Estimated by a model fitted to DFT

Q: What does ML-predicted r2SCAN+rVV10 give for orthorhombic AgCd₂GaS₄(010) with a cubic MgCu₂(111) overlayer (remark: this method failed a lab check: work of separation)?
A: The W_sep is 1.32 J/m².

Q: What does ML-predicted r2SCAN+rVV10 give for hexagonal Ru(101̄0) with a cubic LaTe(100) overlayer?
A: The W_sep is 2.61 J/m².

Q: What does ML-predicted r2SCAN+rVV10 give for tetragonal TaNi₂(112) with a trigonal Sc₂C(011̄1) overlayer?
A: The W_sep is 3.59 J/m².

Task: estimate the ML-predicted r2SCAN+rVV10 result for cubic ZrO₂(111) with a tetragonal Ni₂B(110) overlayer (remark: this method failed a lab check: work of separation).
Answer: W_sep 1.65 J/m²

Task: estimate the ML-predicted r2SCAN+rVV10 result for TaN(101̄0) [P6̄m2] with a cubic PrB₆(111) overlayer.
Answer: W_sep 1.5 J/m²

Q: What does ML-predicted r2SCAN+rVV10 give for the Fe(110)–orthorhombic perovskite-type CaSnO₃(001) interface (remark: this method failed a lab check: a work of adhesion's change between two substrates)?
A: The W_sep is 2.44 J/m².

Q: What does ML-predicted r2SCAN+rVV10 give for hexagonal BaAgSb(101̄2) with an orthorhombic ZrPtGe(101) overlayer (remark: this method failed a lab check: work of separation)?
A: The W_sep is 1.53 J/m².

Q: What does ML-predicted r2SCAN+rVV10 give for cubic GaAs(110) with an orthorhombic CaZrO₃(010) overlayer?
A: The W_sep is 0.93 J/m².

Q: What does ML-predicted r2SCAN+rVV10 give for orthorhombic CoB(210) with an orthorhombic SrNbO₃(010) overlayer?
A: The W_sep is 2.8 J/m².

Q: What does ML-predicted r2SCAN+rVV10 give for orthorhombic Sr₃SiO(100) with a cubic Nb₃Pt(110) overlayer (remark: this method failed a lab check: work of separation)?
A: The W_sep is 2.59 J/m².

Q: What does ML-predicted r2SCAN+rVV10 give for monoclinic Ba₂Bi₂O₅(100) with an orthorhombic MoP₂(010) overlayer (remark: this method failed a lab check: work of separation)?
A: The W_sep is 0.94 J/m².

Q: What does ML-predicted r2SCAN+rVV10 give for Mo(110) on MoO3(100) (molybdite structure) (remark: this method failed a lab check: a work of adhesion's change between two substrates)?
A: The W_sep is 2.45 J/m².